Learned estimates of DFT results for real and hypothetical materials (not first-principles results).

When a dilute Al solute in rhombohedral bismuth (#166) is calculated with ML-r2SCAN+rVV10, the solution energy relative to the elemental solute is 0.83 eV.
We ran ML-r2SCAN meta-GGA on a dilute Ag solute in face-centered cubic zirconium and found that its solution energy relative to the elemental solute is 0.15 eV.
We ran ML-r2SCAN meta-GGA on a dilute Li solute in cubic elemental silver (#225) and found that its solution energy relative to the elemental solute is -0.28 eV.
We ran ML-r2SCAN meta-GGA on a dilute V solute in hexagonal rhenium (#194) and found that its solution energy relative to the elemental solute is -0.44 eV.
We ran ML-r2SCAN meta-GGA on a dilute Ru solute in cubic niobium metal (#229) and found that its solution energy relative to the elemental solute is -1.14 eV.
When a dilute Ru solute in tetragonal gallium (#139) is calculated with ML-r2SCAN meta-GGA, the solution energy relative to the elemental solute is -0.46 eV.
We ran ML-r2SCAN meta-GGA on a dilute Hf solute in body-centered tetragonal indium and found that its solution energy relative to the elemental solute is 0.12 eV.
When a dilute Ga solute in W (Im-3m) is calculated with ML-r2SCAN meta-GGA, the solution energy relative to the elemental solute is 0.75 eV.
When a dilute Ga solute in face-centered cubic aluminum is calculated with ML-r2SCAN meta-GGA, the solution energy relative to the elemental solute is 0.30 eV.